Estimates, from a fitted model

compound | ML-estimated enthalpy of formation [eV/atom]
In6Se | -0.16
CuH6O7Se | -0.96
I3Ir | -0.22
CdMoRu2 | 0.05
Ag3Cl2O14Tl5 | -0.53
Cs2LuAgF6 | -3.17
ErIr3O8Rb | -1.61
Sb2F | -0.90